Values estimated by a neural network for known or invented materials:

crystalline TiInN2 on amorphous HfO2 with 7 O/nm² between them
functional: ML-r²SCAN
remark: a learned potential made the glass
unrelaxed work of separation: 3.9 J/m²

a-ZrO2 with a Pb3Tc metal gate
functional: ML-r²SCAN
remark: a learned potential made the glass
unrelaxed work of separation: 0.3 J/m²

a-ZrO2 with an AlIr metal gate
functional: ML-r²SCAN
remark: a learned potential made the glass
unrelaxed work of separation: 2.7 J/m²

a-ZrO2 with a Cr3Au metal gate
functional: ML-r²SCAN
remark: a learned potential made the glass
unrelaxed work of separation: 2.0 J/m²

a-Al2O3 with a SbY metal gate
functional: ML-r²SCAN
remark: a learned potential made the glass
unrelaxed work of separation: 1.6 J/m²

a-ZrO2 with a crystalline MoTiN2 metal gate, interfacial oxygen 4.5 nm⁻²
functional: ML-r²SCAN
remark: a learned potential made the glass
unrelaxed work of separation: 4.4 J/m²

Ti3V on amorphous ZrO2 with 2 O/nm² between them
functional: ML-r²SCAN
remark: a learned potential made the glass
unrelaxed work of separation: 4.5 J/m²

a-HfSiO4 with a crystalline Al3Mo metal gate, interfacial oxygen 7 nm⁻²
functional: ML-r²SCAN
remark: a learned potential made the glass
unrelaxed work of separation: 1.6 J/m²

Zn3Sr on amorphous ZrO2
functional: ML-r²SCAN
remark: a learned potential made the glass
unrelaxed work of separation: 2.1 J/m²

a-Al2O3 with a Ca3Ti metal gate
functional: ML-r²SCAN
remark: a learned potential made the glass
unrelaxed work of separation: 3.0 J/m²

a-ZrO2 with a crystalline W3Nb metal gate
functional: ML-r²SCAN
remark: a learned potential made the glass
unrelaxed work of separation: 3.3 J/m²

a-HfSiO4 with an AlHf metal gate
functional: ML-r²SCAN
remark: a learned potential made the glass
unrelaxed work of separation: 1.9 J/m²

a-Al2O3 with a Nb3Tc metal gate
functional: ML-r²SCAN
remark: a learned potential made the glass
unrelaxed work of separation: 2.7 J/m²

a-ZrO2 with a crystalline Nb3W metal gate
functional: ML-r²SCAN
remark: a learned potential made the glass
unrelaxed work of separation: 3.4 J/m²

a-ZrO2 with a crystalline Zr3Hf metal gate
functional: ML-r²SCAN
remark: a learned potential made the glass
unrelaxed work of separation: 4.4 J/m²

crystalline NbTiN2 on amorphous Al2O3 with 7 O/nm² between them
functional: ML-r²SCAN
remark: a learned potential made the glass
unrelaxed work of separation: 3.9 J/m²

a-Al2O3 with a crystalline vanadium nitride metal gate, interfacial oxygen 2 nm⁻²
functional: ML-r²SCAN
remark: a learned potential made the glass
unrelaxed work of separation: 2.3 J/m²

largely disordered BaTa on amorphous SiO2
functional: ML-r²SCAN
remark: a learned potential made the glass
unrelaxed work of separation: 3.0 J/m²

crystalline W3TaC4 on amorphous HfO2 with 2 O/nm² between them
functional: ML-r²SCAN
remark: a learned potential made the glass
unrelaxed work of separation: 3.4 J/m²

LuSn on amorphous ZrO2 with 4.5 O/nm² between them
functional: ML-r²SCAN
remark: a learned potential made the glass
unrelaxed work of separation: 4.1 J/m²

a-HfO2 with an Os3Y metal gate, interfacial oxygen 4.5 nm⁻²
functional: ML-r²SCAN
remark: a learned potential made the glass
unrelaxed work of separation: 3.4 J/m²

a-Al2O3 with a La3Ta metal gate, interfacial oxygen 4.5 nm⁻²
functional: ML-r²SCAN
remark: a learned potential made the glass
unrelaxed work of separation: 3.0 J/m²

largely disordered Zr3W on amorphous ZrO2 with 7 O/nm² between them
functional: ML-r²SCAN
remark: a learned potential made the glass
unrelaxed work of separation: 3.3 J/m²

largely disordered RhTi on amorphous SiO2
functional: ML-r²SCAN
remark: a learned potential made the glass
unrelaxed work of separation: 2.9 J/m²

a-SiO2 with a Be3Lu metal gate
functional: ML-r²SCAN
remark: a learned potential made the glass
unrelaxed work of separation: 2.7 J/m²

largely disordered AgRe on amorphous SiO2
functional: ML-r²SCAN
remark: a learned potential made the glass
unrelaxed work of separation: 0.4 J/m²

largely disordered TaPt on amorphous Al2O3 with 4.5 O/nm² between them
functional: ML-r²SCAN
remark: a learned potential made the glass
unrelaxed work of separation: 2.8 J/m²

a-ZrO2 with a crystalline Hf3YC4 metal gate, interfacial oxygen 7 nm⁻²
functional: ML-r²SCAN
remark: a learned potential made the glass
unrelaxed work of separation: 3.1 J/m²

a-HfO2 with a largely disordered PtTi metal gate, interfacial oxygen 2 nm⁻²
functional: ML-r²SCAN
remark: a learned potential made the glass
unrelaxed work of separation: 4.1 J/m²

a-SiO2 with a Cd3Cr metal gate
functional: ML-r²SCAN
remark: a learned potential made the glass
unrelaxed work of separation: 0.1 J/m²

a-HfO2 with an YTi metal gate
functional: ML-r²SCAN
remark: a learned potential made the glass
unrelaxed work of separation: 3.8 J/m²

crystalline Zr3HfC4 on amorphous Al2O3 with 2 O/nm² between them
functional: ML-r²SCAN
remark: a learned potential made the glass
unrelaxed work of separation: 3.2 J/m²